Estimated by a model fitted to DFT

Within surrogate DFT-HSE06, As on Hf's site next to Sc on Hf's site in monoclinic HfO2 (P21/c) (remark: shallow levels aren't counted) is found to have a transition level above valence band (0/-2) of 3.47 eV.

Within ML-estimated DFT-HSE06, Ti replacing Si complexed with the Li interstitial in 4H-CSi is found to have a binding energy (positive if they attract) (Ti_Si(-1) + Li_i(+1) → Ti_Si–Li_i(0)) of 1.14 eV.